The following values are all machine-learning estimates of the named functional's results, rather than calculations or measurements. Some random noise has been added.

Q: What is the ML-predicted r²SCAN dopant segregation energy for a substitutional Sn atom at the interface of Si(001) with an overlayer of Ni₂B (remark: an idealized interface)? A: about -0.4 eV.
At the ML-predicted HSE level, the binding energy (positive if they attract) (between neutral defects) for the Ge–vacancy complex (Ge_Sn–v_O) in rutile tin dioxide is 0.58 eV.
With exchange and correlation described by ML-predicted HSE, the attachment energy (one extra neutral interstitial joining a neutral cluster, positive if bound) for interstitial Ni bound to the vacancy-dopant cluster AsV in germanium (Ge) is 3.2 eV.
System: Al at a site normally held by Si at the junction of Ir₂Si (Co2Si type) and Si(110) (remark: an idealized interface); functional: ML-predicted r²SCAN; segregation energy (minimum dopant energy over interface sites minus its energy within the semiconductor): -1.4 eV.
ML-predicted r2SCAN+rVV10 predicts the relaxed film-substrate work of separation for Cd(0001)/B-terminated AlB₂(0001) with 11.0 atoms of Si per square nanometre between film and substrate (remark: this method has passed no lab check, and failed one on pairs that react) to be 1.0 J/m2.
For Al at a site normally held by Si at the buried interface of Pt₃Sn-covered Si(001) (remark: an idealized interface), ML-predicted r²SCAN gives the segregation energy per dopant atom as -2.0 eV.
The relaxed work of separation (impurity left on the energetically preferred surface) for Cu(111) in contact with YF₃(010) across an interface containing 13.6 F atoms per square nanometre (remark: not checked against measurements), according to ML-predicted r²SCAN, is 0.2 J/m2.
We report the ML-predicted r²SCAN segregation energy for an interstitial Pd atom at the plane of contact between Ta₀.₉Nb₀.₁O₂.₅ and Si(001) (remark: an idealized interface; a learned potential made the glass) as about -0.3 eV.
Within ML-predicted HSE, the binding energy (positive if they attract) (between neutral defects) for Sr on W's site next to interstitial Al in 2H-WSe2 (P63/mmc) comes to about 2.7 eV.
For a single Au interstitial at the interface between CoSi₂ and Si(111) (remark: an idealized interface), the ML-predicted r²SCAN best-site segregation energy (interface minus semiconductor interior) is -1.3 eV.
In ML-predicted HSE, the binding energy of the complex for neutral defects (energy released on pairing) associated with the Hᵢ-Znᵢ associate in gallium antimonide-I is 1.6 eV.
In the case of the Na-Co pair (Na_Si–Co_i) in diamond cubic Si, the binding energy E_b (neutral defects, positive means attraction) from ML-predicted HSE is 2.3 eV.
ML-predicted r2SCAN+rVV10 predicts the interfacial work of separation (both surfaces relaxed, impurity retained by the one that binds it more strongly) for a film of K(110) on Ti-terminated Ti₂AlN(0001) with B impurities at 7.8e14 cm⁻² at the interface (remark: this method has passed no lab check, and failed one on pairs that react) to be 1.5 J/m2.
With the ML-predicted r²SCAN functional, the relaxed work of separation (impurity left on the energetically preferred surface) for Pt(111) on CeO₂(111) with C at an areal density of 5.6 nm^-2 between them (remark: not checked against measurements) works out to 1.30 J/m2.
For a system consisting of Co incorporated on the Mg sublattice neighboring vanadium incorporated on the Mg sublattice in B1 MgO, the ML-predicted HSE pair binding energy (neutral pair from neutral constituents, positive if bound) is 1.7 eV.
With the ML-predicted r2SCAN+rVV10 functional, the relaxed separation work (lower of the values for leaving the impurity on the film or on the substrate) for the interface between Rh(111) and α-cristobalite-structured SiO₂(111) containing H impurities at 9.5e14 cm⁻² (remark: this method failed a lab check: a work of adhesion's change between two substrates) works out to about 0.65 J/m2.
The entry for Bi on the Si sublattice at the boundary between SiGe(110) and a film of CoSi (remark: an idealized interface) records the ML-predicted r²SCAN segregation energy (energy change on moving the dopant from inside the semiconductor to its most stable interface site) as -0.96 eV.
Within ML-predicted HSE, the binding energy (positive if they attract) (between neutral defects) for lithium at the silicon position next to palladium at the zirconium position (LiSi–PdZr) in zircon-type ZrSiO4 comes to about 2.4 eV.
